orthorhombic CuMgO2 [Cmme] | ML-r2SCAN | vibrational free energy at 1000 K: -204 meV atom⁻¹